Within ML-r²SCAN+rVV10, ordered Cs0.4Rb0.2Na0.4InSe2 [Cmc21, no. 36] is found to have an effective mass of electrons of 0.267 m_e.
K2LaCu2BiF12 [P-1] was studied in ML-r²SCAN, where its effective mass of electrons equals 22.0 m_e.
AlNbO4 [Pbcm, no. 57] was studied in ML-r²SCAN, where its effective mass of electrons equals 1.60 m_e.
Within ML-r²SCAN+rVV10, NaTlS3 [P-1, no. 2] is found to have an effective mass of electrons of 0.48 m_e.
Within ML-r²SCAN+U, Fe3O2(LaO3) [P2/m, no. 10] is found to have an effective mass of electrons of 8.3 m_e.
K2GeI2Br4 [Imm2] was studied in ML-r²SCAN+rVV10, where its effective mass of electrons equals 0.34 m_e.
Rb3ReF7 [P4/mbm] was studied in ML-r²SCAN+U, where its effective mass of electrons equals 23.4 m_e.
Within ML-r²SCAN+rVV10, K2NaCd2AgHg2Cl12 [P-1, no. 2] is found to have an effective mass of electrons of 0.57 m_e.
Within ML-r²SCAN, without spin-orbit coupling, over all directions, Ba3LaNbRu4O17 [P63] is found to have an effective mass of electrons of 8.8 m_e.
Within ML-r²SCAN+rVV10, C26H28N6 [P-1] is found to have an effective mass of electrons of 5.5 m_e.
Within ML-r²SCAN, RbRhH4 [P-1, no. 2] is found to have an effective mass of electrons of 0.96 m_e.
Within ML-r²SCAN, PbVF6 [C2/m, no. 12] is found to have an effective mass of electrons of 11.0 m_e.
Within ML-HSE06 with spin-orbit coupling where it matters, over all directions, YAlCO [P63mc, no. 186] is found to have an effective mass of electrons of 0.49 m_e.
AlCrO4F [Pnma] was studied in ML-r²SCAN, where its effective mass of electrons equals 5.4 m_e.
CaV2W4S12 [P-31m, no. 162] was studied in ML-r²SCAN+rVV10, where its effective mass of electrons equals 2.33 m_e.
Within ML-r²SCAN+rVV10, Fr2SnBrCl5 [I4mm] is found to have an effective mass of electrons of 0.56 m_e.
Within ML-r²SCAN, Ti3Sn2O8 [I4/mmm, no. 139] is found to have an effective mass of electrons of 1.56 m_e.
PdTeSe2 [P21, no. 4] was studied in ML-r²SCAN+rVV10, where its effective mass of electrons equals 0.47 m_e.
Within ML-r²SCAN+rVV10, Ta3SeI6Cl [P3m1] is found to have an effective mass of electrons of 1.73 m_e.
Within ML-r²SCAN+rVV10, Ca3Ac2UP6 [C2/m, no. 12] is found to have an effective mass of electrons of 12.6 m_e.
Within ML-r²SCAN+U, Ca2NiTeO6 [P-1, no. 2] is found to have an effective mass of electrons of 0.54 m_e.
K2Te2O5 [P21/c, no. 14] was studied in ML-r²SCAN, where its effective mass of electrons equals 1.30 m_e.
Within ML-r²SCAN+rVV10, Fr2Na3Li6Sb4As3 [R3c, no. 161] is found to have an effective mass of electrons of 0.33 m_e.
Within ML-r²SCAN+U, CrTeSbO6 [P42nm] is found to have an effective mass of electrons of 0.53 m_e.